Within ML-r2SCAN, LiPN2 (I-42d) is found to have a hole mass of 1.4 m_e. C8H5NiTe3Se2 (P2_1) was studied in ML-r²SCAN+rVV10, where its hole mass equals 2.8 m_e.